Estimates from a network trained on simulations for materials that may not exist (not calculations)

Crystal; Method; Remark; Result
glassy Si₁₁Se₈₉; ML-r²SCAN+D3; a learned potential made the glass; estimated gap without tail states 1.8 eV
glassy Ge₃₂Sb₁₉Se₄₉; ML-HSE06; a learned potential made the glass; estimated gap without tail states 1.7 eV
glassy (SiO₂)₀.₈₂₄(Al₂O₃)₀.₁₃₅(Y₂O₃)₀.₀₄₁; ML-HSE06; a learned potential made the glass; estimated bandgap with tail states 5.9 eV
glassy Ge₉As₁₃Te₅₄Se₂₄; ML-r²SCAN+D3; a learned potential made the glass; estimated gap without tail states 1.1 eV
glassy (SiO₂)₀.₆₆(MgO)₀.₂₄(TiO₂)₀.₁; ML-HSE06; a learned potential made the glass; estimated bandgap with tail states 4.5 eV
amorphous Si58Ta34Sc8 oxide; ML-r²SCAN; a learned potential made the glass; estimated bandgap with tail states 4.0 eV
glassy Ta₂₁Ge₃₆Si₆Te₃₇; ML-HSE06; a learned potential made the glass; estimated gap without tail states 1.7 eV
glassy Pb₄₄Ga₉S₄₇; ML-HSE06; a learned potential made the glass; estimated gap without tail states 2.0 eV
glassy (SiO₂)₀.₇₇₃(Al₂O₃)₀.₂₂₇; ML-r²SCAN; a learned potential made the glass; estimated bandgap with tail states 4.7 eV
glassy Si₀.₄₇Sr₀.₄₁Ta₀.₁₂O₁.₀₂₃N₀.₄₁₈; ML-r²SCAN; a learned potential made the glass; estimated bandgap with tail states 3.1 eV
glassy (Al₂O₃)₀.₅₇₇(TiO₂)₀.₂₆(SiO₂)₀.₁₁₄(Ta₂O₅)₀.₀₄₉; ML-HSE06; a learned potential made the glass; estimated bandgap with tail states 4.5 eV
glassy As₁₇Se₅₉S₂₄; ML-HSE06; a learned potential made the glass; estimated gap without tail states 2.3 eV
amorphous As51Al35Ca14 oxide; ML-r²SCAN; a learned potential made the glass; estimated bandgap with tail states 3.6 eV
amorphous Si36Y34Sc26Al4 oxide; ML-r²SCAN; a learned potential made the glass; estimated bandgap with tail states 4.4 eV
glassy (MgO)₀.₅₁₈(Al₂O₃)₀.₁₇₆(SiO₂)₀.₃₀₆; ML-r²SCAN; a learned potential made the glass; estimated bandgap with tail states 4.1 eV
glassy Ge₈As₁₁Se₈₁; ML-r²SCAN+D3; a learned potential made the glass; estimated gap without tail states 1.7 eV
glassy (Al₂O₃)₀.₂₉(MgO)₀.₄₃₉(SiO₂)₀.₂₇₁; ML-HSE06; a learned potential made the glass; estimated bandgap with tail states 5.1 eV
glassy Sb₅₀Se₅₀ (at.%); ML-HSE06; a learned potential made the glass; estimated gap without tail states 1.6 eV
glassy Si₁₄Sb₂₄Te₅₇S₅; ML-r²SCAN+D3; a learned potential made the glass; estimated gap without tail states 1.2 eV
glassy (SiO₂)₀.₅₁(MgO)₀.₄₉; ML-HSE06; a learned potential made the glass; estimated bandgap with tail states 5.4 eV
glassy (Al₂O₃)₀.₄₀₉(SiO₂)₀.₄₂₅(Y₂O₃)₀.₁₄₂(Ta₂O₅)₀.₀₂₄; ML-r²SCAN; a learned potential made the glass; estimated bandgap with tail states 4.4 eV
glassy Si₉Sb₃Se₈₈; ML-r²SCAN+D3; a learned potential made the glass; estimated gap without tail states 1.7 eV
glassy Te₆₆S₃₄; ML-r²SCAN+D3; a learned potential made the glass; estimated gap without tail states 0.9 eV
glassy Ge₃₂Sb₁₈Te₅₀; ML-r²SCAN+D3; a learned potential made the glass; estimated gap without tail states 0.9 eV
glassy Si₀.₅₇Al₀.₃Y₀.₁₃O₁.₀₆₆N₀.₄₇₉; ML-HSE06; a learned potential made the glass; estimated bandgap with tail states 4.5 eV
glassy (Al₂O₃)₀.₅₀₄(La₂O₃)₀.₁₄₉(MgO)₀.₂₈₁(SiO₂)₀.₀₆₆; ML-HSE06; a learned potential made the glass; estimated bandgap with tail states 5.2 eV
amorphous S74Mg26 oxynitride with 12% N; ML-r²SCAN; a learned potential made the glass; estimated bandgap with tail states 3.7 eV
amorphous 93.6SiO₂·4.3Sc₂O₃·2.1La₂O₃; ML-r²SCAN; a learned potential made the glass; estimated bandgap with tail states 4.7 eV
glassy Ga₂₀Ge₁₆Si₂₁Se₄₃; ML-r²SCAN+D3; a learned potential made the glass; estimated gap without tail states 1.6 eV
amorphous Si61La15Br14Y10 oxide; ML-HSE06; a learned potential made the glass; estimated bandgap with tail states 5.5 eV
glassy Ge₅₂Se₄₈; ML-HSE06; a learned potential made the glass; estimated gap without tail states 1.8 eV
glassy As₇Sb₅Te₈₈; ML-HSE06; a learned potential made the glass; estimated gap without tail states 1.1 eV